The following values are all machine-learning estimates of the named functional's results, rather than calculations or measurements. Some random noise has been added.

Estimated hybrid DFT (HSE06) predicts the full dissociation energy (cost of separating the cluster into a vacancy and individual dopants, all neutral) for a vacancy with two Bi and two B on neighbouring lattice sites in Ge to be 3.8 eV.
With exchange and correlation described by estimated hybrid DFT (HSE06), the trap binding energy (last interstitial only, all species neutral, positive if trapped) for the hafnium interstitial added to a vacancy whose nearest neighbours include two B in diamond-cubic Ge (Fd-3m) is about 5.1 eV.
In this work, the dopant segregation energy (best interface site relative to the semiconductor interior, negative if the interface is preferred) for the NiSi$_2$ (fluorite type)/Si (110) interface with beryllium on the Si sublattice (remark: an idealized interface) at the estimated DFT (r2SCAN) level is about -2.90 eV.
The estimated hybrid DFT (HSE06) value of the E_b for neutral pair from neutral constituents (energy cost of separating the pair) for C on Ge's site next to F on Ge's site in zinc-blende SiGe (F-43m, an ordered alloy) is 0.9 eV.
Within estimated DFT (r2SCAN), the relaxed work of separation (cost per unit area of detaching the film, with the impurity on the more favourable face) for the Bi (0001)/Ta-ended Ta$_2$AlC (0001) junction incorporating 9.0 atoms/nm² of nitrogen (remark: not checked against measurements) comes to 0.0 J m⁻².
The estimated hybrid DFT (HSE06) functional places the binding energy (positive if they attract) (between neutral defects) for Cl on N's site next to Ni on B's site in BN (F-43m) at about 1.2 eV.
Entry for a single fluorine adatom next to sodium on the W sublattice in 1L WS$_2$: estimated hybrid DFT (HSE06) complex binding energy (sum of the two neutral formation energies minus that of the neutral pair) = 1.5 eV.
With exchange and correlation described by estimated DFT (r2SCAN), the solute segregation energy (energy with the dopant at its preferred interface site less that with it in the semiconductor) for La$_3$Sn$_7$ on Ge (001) with an extra aluminum atom between lattice sites at the interface (remark: an idealized interface) is -2.2 eV.
The estimated DFT (r2SCAN) value of the relaxed film-substrate work of separation for the Ir (111)/Ta$_2$C (0001) stack with oxygen at 0.56 monolayer coverage between the layers (remark: not checked against measurements) is 0.8 J m⁻².
We consider molybdenum at an interstitial site sitting between the Ir$_2$Si film and the Ge (001) surface (remark: an idealized interface), for which the estimated DFT (r2SCAN) dopant segregation energy (best interface site relative to the semiconductor interior, negative if the interface is preferred) is -2.6 eV.
Our estimated hybrid DFT (HSE06) estimate of the pair binding energy (neutral defects, isolated defects minus complex) for the Hf-B pair (Hf_i–B_i) in 3C-silicon carbide is about 1.81 eV.
When one fluorine atom in an interstitial position at the junction of Cu (fcc) and Si (001) (remark: an idealized interface) is treated with estimated DFT (r2SCAN), the interfacial segregation energy is -1.0 eV.
For germanium-site antimony paired with manganese at an interstitial site in zinc-blende Si<sub>0.5</sub>Ge<sub>0.5</sub> (F-43m, ordered alloy structure), we find the estimated hybrid DFT (HSE06) pair binding energy (neutral defects, positive if bound) to be about 0.30 eV.
The estimated DFT (r2SCAN) functional places the segregation energy (energy change on moving the dopant from inside the semiconductor to its most stable interface site) for an extra zirconium atom between lattice sites at the Ti$_3$Cu$_4$/Si (110) interface (remark: an idealized interface) at -2.9 eV.
Method: estimated hybrid DFT (HSE06); property: binding energy (positive if they attract) (between neutral defects); structure: a substitutional hafnium impurity at the germanium site neighboring aluminum in an interstitial position in zinc-blende GeSi (ordered alloy structure); value: about 3.15 eV.
